amorphous Ge₀.₈₁Y₀.₁₉O₁.₉₁ / ML-r2SCAN (remark: a learned potential made the glass) / estimated gap with tail states 3.66 eV